Estimates, from a fitted model

For each compound: ML-estimated lattice constant c [Å]; ML-estimated bulk modulus B [GPa]; ML-estimated formation enthalpy [eV/at.]
tetragonal TmMn4Ga4 intermetallic [P42/nmc, No. 137] | 5.29, 101, -0.33
tetragonal CePt3B0.91Si0.09 [P4mm, No. 99] | 6.04, 157, -0.89
tetragonal Dy11Ge4In6 [I4/mmm, No. 139] | 6.83, 69, -0.75
hexagonal Nd3ZrP5 (neodymium zirconium phosphide) [P63/mcm, No. 193] | 7.52, 91, -1.53
Mn2Pd2Y [I4/mmm] | 9.83, 97, -0.55
Nd2Ti2Sb2S3 [I4/mmm] | 15.55, 78, -1.58
BPO3 [R-3c] | 11.05, 25.1, -2.30
rhombohedral Ba3Y4O9 (barium yttrium oxide) [R3, No. 146] | 27.70, 108, -3.55
rhombohedral Nb0.4Zr0.6S2 (niobium zirconium sulfide) [R3m, No. 160] | 16.32, 46.1, -1.51
tetragonal Sr2Cu intermetallic [I4/mmm, No. 139] | 12.32, 18.0, -0.04
tetragonal YBaOMo [P4/nmm, No. 129] | 11.34, 57, -1.43
tetragonal CaSr3GeN4 [I41/a, No. 88] | 9.56, 81, -0.90
rhombohedral Co2LuO4 (cobalt lutetium oxide) [R-3m, No. 166] | 13.79, 187, -2.23
La9Bi5O5 [P4/n] | 8.14, 63, -2.28
tetragonal Mg0.98Zn0.02HF [P42/mnm, No. 136] | 4.710, 70, -2.14
tetragonal Al2Bi8Ba4NaBr3O18 [P42nm, No. 102] | 7.82, 47.8, -2.04
Cs2TmI4 [I4/mmm] | 18.04, 11.9, -1.67
hexagonal MgCeN2 (magnesium cerium nitride) [P63/mmc, No. 194] | 10.41, 137, -1.40
hexagonal BrCe5Sn3 [P63/mcm, No. 193] | 7.25, 56, -1.04
hexagonal KSc3F10 (potassium scandium fluoride) [P63mc, No. 186] | 9.54, 64, -4.11
tetragonal Ba5Mn5O13 (barium manganese oxide) [P4/m, No. 83] | 6.60, 121, -2.56
Ba6Eu(ClI6)2 [P-6] | 6.73, 23.2, -2.18
tetragonal MgAg3.32Al8Si1.68 (magnesium silver aluminum silicide) [P4/mmm, No. 123] | 10.02, 84, -0.10
rhombohedral Sm2Co2Ru15 intermetallic [R-3m, No. 166] | 12.03, 217, 0.01